## Cl6 K2 Rb1 Rh1 (R3̄)
ML-r2SCAN+rVV10 results
conduction-band effective mass: 2.34 m_0

## Na7CuSi8O8N8 (P1)
ML-r2SCAN meta-GGA results
conduction-band effective mass: 0.55 m_0

## Ag1 Cl6 Rb1 Zn2 (C2/c)
ML-r2SCAN+rVV10 results
conduction-band effective mass: 0.42 m_0

## C₇H₂AgI₃O₂ (P3m1)
ML-r2SCAN meta-GGA results
conduction-band effective mass: 2.10 m_0

## Ag2 Mg1 S4 Si1 (Cm)
ML-r2SCAN, without spin-orbit coupling, over all directions results
conduction-band effective mass: 0.266 m_0

## HfSnO4 (P2/c)
ML-r2SCAN+rVV10 results
conduction-band effective mass: 0.48 m_0

## Cs7 F23 Sb1 Te4 Tl1 (P1)
ML-r2SCAN meta-GGA results
conduction-band effective mass: 5.4 m_0

## Ce6 Cu2 O16 Zr1 (Fddd)
ML-r2SCAN+U results
conduction-band effective mass: 17.9 m_0

## As1 Mg4 N1 Te1 (Cmcm)
ML-r2SCAN+rVV10 results
conduction-band effective mass: 0.30 m_0

## C₈H₆F₃NO (P1̄)
ML-r2SCAN+rVV10 results
conduction-band effective mass: 5.6 m_0

## sodium chromium pyrophosphate (P2₁/c)
ML-r2SCAN+U results
conduction-band effective mass: 5.6 m_0

## Cu1 Na1 O3 Pt1 (Pnma)
ML-r2SCAN meta-GGA results
conduction-band effective mass: 1.54 m_0